Estimates for ideal, clean interfaces

a film of barium hydride bromide (001) on silicon(100) was studied in ML-r2SCAN+rVV10, where its work of separation equals 0.35 J/m2.
a film of hexagonal cobalt(10-10) on copper dialuminide (110) was studied in ML-r2SCAN+rVV10, where its work of separation equals 3.95 J/m2.
Within ML-r2SCAN+rVV10, a film of LaZn₅(10-10) on Nb₂Se₉(001) (remark: this method failed a lab check: work of separation) is found to have a work of separation of 2.26 J/m2.
Fd-3m SrPd2(111) on P63/mmc Nd(0001) was studied in ML-r2SCAN+rVV10, where its work of separation equals 1.87 J/m2.